crystal & space group & case & method & remark & result \\
\hline
sodium metaphosphate & P21/c, monoclinic & - & ML-r2SCAN & without LO-TO splitting & highest-frequency Γ mode without LO–TO splitting 1299 cm^-1 \\
orthorhombic BaPdS2(110) covered by monoclinic TaAs2(20-1) & - & - & ML-r2SCAN+rVV10 with HSE06 band edges & this method failed a lab check & ΦBn 0.37 eV \\
HfO2 with a crystalline WBeN2 overlayer & - & - & ML-r2SCAN & a learned potential made the glass; this method failed a lab check & effective workfunction Φ_eff 4.11 eV \\
film of NbIr on ZnO(10-10) & - & - & ML-r2SCAN & - & interface energy per unit area 0.60 J/m2 \\
Cd0.5625Zn0.4375Se/Zn0.4375Cd0.5625S0.6875Se0.3125 heterojunction, strained to InP (001) & - & - & ML-HSE06 with spin–orbit coupling & this method failed a lab check & conduction-band offset (second layer minus the first layer) 0.09 eV \\
Na2Ce(PO4)2 & I41/amd, tetragonal & - & ML-r2SCAN & - & effective hole mass 5.2 mₑ \\
Mg2NI & Pnma & - & ML-r2SCAN & - & effective hole mass 1.84 mₑ \\
Ca4BiNTe (021) & Cmcm, orthorhombic & from the bulk band edges & ML-r2SCAN & - & E_vac − E_VBM 2.82 eV \\